Neural-network predictions for known or invented materials (not first-principles results)

hexagonal barium yttrium sulfide (Ba₂Y₂S₅) (P6̄m2) was studied in ML-r²SCAN, where its longitudinal g_max equals 39 mV m/N.

Within ML-r2SCAN+rVV10 and HSE06, tetragonal CoBe₂B₁₁C₈I₂N₁₁ (I4₁22) is found to have a longitudinal g_max of 2 mV m/N.

Within ML-r²SCAN, rhombohedral Nb₂Sr₄TeS₁₂ (R3m) is found to have a longitudinal g_max of 135 mV m/N.

hexagonal calcium gold bismuth selenide (Ca₃AuBiSe₇) (P6₃) was studied in ML-r²SCAN, where its longitudinal g_max equals 121 mV m/N.